Surrogate-model predictions

GeO2, Ca interstitial [+2], rutile by ML-estimated r2SCAN -> diffusion barrier 0.41 eV
NiSi (Pnma), vacancy-mediated H diffusion, orthorhombic, on Ni's site, paired with a vacancy of Ni by ML-estimated r2SCAN -> diffusion barrier 1.46 eV
SiC, 0 state of As(i), 3C by ML-predicted HSE06 -> kinetic barrier to long-range diffusion 1.85 eV
polar orthorhombic HfO2, -2 state of the S_O-V_O pair by ML-predicted r2SCAN -> activation energy for migration 3.22 eV
BeO, +2 state of Hf_i, wurtzite by estimated r2SCAN -> kinetic barrier to long-range diffusion 1.59 eV
fluorite CaF2, interstitial Pt atom with charge 0 by surrogate r2SCAN -> activation energy for migration 1.09 eV
zinc-blende GaSb, Cd on Ga moving with a neighbouring V_Ga, q = 0 by ML-HSE06 -> migration barrier 1.74 eV
Ga2O3 (C2/m), vacancy-mediated Sb_Ga (V_Ga partner) in the -1 charge state, β-phase by estimated HSE06 -> migration barrier 3.06 eV
ZrO2 (P42/nmc), interstitial sulfur diffusion, tetragonal, charge +2 by surrogate r2SCAN -> migration enthalpy 1.36 eV
bixbyite In2O3, mobile interstitial Mn with charge +1 by surrogate r2SCAN -> energy barrier for diffusion (excluding formation) 0.75 eV
zinc-blende ZnSe, C_Se + V_Se complex carrying total charge 0 by estimated r2SCAN -> migration enthalpy 1.94 eV
C (Fd-3m), Be in interstitial configuration in charge state +2, diamond-cubic by estimated HSE06 -> long-range migration barrier 1.24 eV